However they are worded, all statements below give machine-learned estimates of the named method's results, not calculations or measurements. Some random noise has been added.

With the ML-r2SCAN functional, the solute segregation energy (energy with the dopant at its preferred interface site less that with it in the semiconductor) for a single B atom replacing Si at the SiGe(001) face beneath a layer of Mg (hcp) (remark: an idealized interface) works out to -1.4 eV.
Property: segregation energy (negative when the best interface site is more stable than a site inside the semiconductor); system: PdSn₃ on Si(001) with Pt at an interstitial site at the interface (remark: an idealized interface); ML-r2SCAN value: about -3.2 eV.
ML-r2SCAN puts the solute segregation energy (energy with the dopant at its preferred interface site less that with it in the semiconductor) for Bi at a site normally held by Ge at an interface site in the PdSi (MnP type)/Ge(001) stack (remark: an idealized interface) at about -1.6 eV.
Using ML-r2SCAN, we find that the interfacial dopant segregation energy for interstitial Na at the junction of VRh₃ and Si(111) (remark: an idealized interface) is -2.1 eV.
For a system consisting of interstitial S at the junction of Y₂Au and SiGe(001) (remark: an idealized interface), the ML-r2SCAN best-site segregation energy (interface minus semiconductor interior) is -6.6 eV.
The ML-r2SCAN result for the interface segregation energy (referenced to the dopant inside the semiconductor, negative if the best interface site attracts it) of one Ag atom in an interstitial position located at the Si(111)/YGa (relaxed from COD 2310244) boundary (remark: an idealized interface) is -4.4 eV.
The energy of segregation (dopant at the optimal interface site minus dopant in the semiconductor) obtained with ML-r2SCAN for Mg on a host lattice site at the interface of Pd on SiGe(110) (remark: an idealized interface) is about -3.2 eV.
The short answer is that the ML-r2SCAN dopant segregation energy (positive if the dopant prefers the semiconductor interior to every interface site) for an interface between Pt₂Ge (Fe2P type) and Si(001) containing substitutional As on the Si site (remark: an idealized interface) is -0.6 eV.
For substitutional Be on the Ge site at the GdSi/Ge(001) interface (remark: an idealized interface), the segregation energy (best interface site versus semiconductor bulk, negative values favour pile-up) expected from ML-r2SCAN is about -1.3 eV.
The entry for substitutional Se at the boundary between Si(001) and a film of Nb₂O₅ (remark: an idealized interface; a learned potential made the glass) records the ML-r2SCAN dopant segregation energy (best interface site relative to the semiconductor interior, negative if the interface is preferred) as about -2.14 eV.
We report the ML-r2SCAN segregation energy per dopant atom for an extra Na atom between lattice sites at the interface that Si(001) forms with BaGe₆ (remark: an idealized interface) as -2.3 eV.
In this work, the energy of segregation (dopant at the optimal interface site minus dopant in the semiconductor) for the Mo (bcc)/Si(001) heterointerface hosting a single Co interstitial (remark: an idealized interface) at the ML-r2SCAN level is about -2.3 eV.
Result for the Pt_i defect at the boundary between Si(001) and a film of Sc₀.₈Y₀.₂O₁.₅ (remark: an idealized interface; a learned potential made the glass), ML-r2SCAN level, segregation energy (energy change on moving the dopant from inside the semiconductor to its most stable interface site): -0.98 eV.
Evaluating the segregation energy (negative when the best interface site is more stable than a site inside the semiconductor) for one Cl atom in an interstitial position at the Si(001) face beneath a layer of Ca (fcc) (remark: an idealized interface) with ML-r2SCAN gives -7.2 eV.
Turning to interstitial Al at the interface of Si(001) with an overlayer of Al₀.₆Ti₀.₄O₁.₇ (remark: an idealized interface; a learned potential made the glass), the ML-r2SCAN best-site segregation energy amounts to -2.7 eV.
In ML-r2SCAN, the best-site segregation energy (interface minus semiconductor interior) associated with Ta₂B on Si(001) with one Cl atom in an interstitial position at the interface (remark: an idealized interface) is -2.57 eV.
Using ML-r2SCAN, we find that the segregation energy for the H_i defect located at the Ge(110)/Fe boundary (remark: an idealized interface) is about -1.0 eV.
